Machine-learning estimates, not calculations

Crystal & Space group & System & Theory & Remark & Result \\
\hline
bixbyite In2O3 & - & F occupying one O site directly beside a single O interstitial & surrogate HSE06 & shallow levels aren't counted & E(+2/+1) − E_VBM 0.48 eV \\
monoclinic ZrO2 & P21/c & Cl_i interstitial beside substitutional Si on the O sublattice & ML-HSE06 & shallow levels aren't counted & 0/-1 ionization level above the VBM 3.39 eV \\